Estimated by a model fitted to DFT

Calculations on a film of cubic Ta3Al2C (100) on hexagonal TaB2 (10-12) with estimated r2SCAN+rVV10 yield a work of separation W_sep of 4.36 J/m^2.
With estimated r2SCAN+rVV10, we obtain for a film of cubic FeNi3 (100) on cubic SrCl2 (111) (remark: this method failed a lab check: work of separation) a work of separation W_sep of 0.66 J/m^2.
Calculations on a film of cubic TiRu (110) on hexagonal NbN (10-10) with estimated r2SCAN+rVV10 yield a work of separation W_sep of 3.82 J/m^2.
With estimated r2SCAN+rVV10, we obtain for PtCoO2 (11−20) covered by In (101) (remark: this method has passed no lab check, and failed one on pairs that react) a work of separation W_sep of 2.06 J/m^2.
Calculations on Fm-3m Au(100) on I4/mmm Gd2BiO2(103) with estimated r2SCAN+rVV10 yield a work of separation W_sep of 1.53 J/m^2.
Calculations on a film of hexagonal PtSb (10-10) on cubic ScAl3 (110) with estimated r2SCAN+rVV10 yield a work of separation W_sep of 2.31 J/m^2.
With estimated r2SCAN+rVV10, we obtain for a film of tetragonal CdZnTe2 (100) [zincblende (110)] on tetragonal La2O2Te (103) a work of separation W_sep of 0.59 J/m^2.
Calculations on a film of cubic Li2Se (111) on orthorhombic Sn2S3 (101) with estimated r2SCAN+rVV10 yield a work of separation W_sep of 0.21 J/m^2.
With estimated r2SCAN+rVV10, we obtain for a film of B27-TiB (001) on cubic Pd16S7 (110) a work of separation W_sep of 4.01 J/m^2.
Calculations on a film of antifluorite Na2Te (111) on orthorhombic CaBr2 (010) with estimated r2SCAN+rVV10 yield a work of separation W_sep of 0.2 J/m^2.
With estimated r2SCAN+rVV10, we obtain for P-6m2 NbN(10-10) on I4/m Nb5Te4(110) a work of separation W_sep of 0.88 J/m^2.
With estimated r2SCAN+rVV10, we obtain for P-62m Pd2Si(0001) on P21/m V2O5(001) (remark: this method failed a lab check: work of separation) a work of separation W_sep of 1.17 J/m^2.
With estimated r2SCAN+rVV10, we obtain for a film of hexagonal Ta2AlC (0001) on orthorhombic BaH2 (001) (remark: this method failed a lab check: work of separation) a work of separation W_sep of 1.41 J/m^2.
With estimated r2SCAN+rVV10, we obtain for MoC (10−10) covered by Sr (001) (remark: this method has passed no lab check, and failed one on pairs that react) a work of separation W_sep of 2.24 J/m^2.
Calculations on a film of TaN (11-20) [P-6m2] on B27-TiB (101) with estimated r2SCAN+rVV10 yield a work of separation W_sep of 3.7 J/m^2.
With estimated r2SCAN+rVV10, we obtain for a film of α-Al (111) on orthorhombic TiGe2 (111) a work of separation W_sep of 1.61 J/m^2.